# Approximate values from a learned model for materials that may not exist (not simulated directly)

Task: estimate the ML-r²SCAN+rVV10 result for amorphous Si-P-Te-Hf-O (cation ratio Si:P:Te:Hf = 50:26:17:7) (remark: a learned potential made the glass).
Answer: elastic modulus (E) 59 GPa